Rough figures, taken from calculations and perturbed at random

The first-neighbour pair formed by the O_C substitutional defect and a single O atom replacing C in 4H-SiC was studied in approximate HSE06 (remark: O_C–O_C(+4) may not be converged), where its transition level above valence band (+4/+2) equals 0.09 eV.
The first-neighbour pair formed by Si on the Hf sublattice and N at a site normally held by O in Hf0.5Zr0.5O2 in hafnia's polar orthorhombic form, with Hf and Zr in alternate (001) planes was studied in approximate HSE06, where its energy of the +3/+2 transition above the valence band top equals 1.87 eV.
Within approximate HSE06, S on the O site next to a H atom at an interstitial site in baddeleyite-type HfO2 (remark: a level of S_O–H_i may be missing) is found to have a +3/+1 ionization level above the VBM of 1.61 eV.
Within approximate HSE06, N occupying one O site in the first coordination shell of one Ga atom in place of a host Zr atom in baddeleyite (ZrO2) (remark: the host may rearrange around N_O(+3)) is found to have an energy released by the reaction Ga_Zr(-1) + N_O(+3) → Ga_Zr–N_O(+2) of 3.34 eV.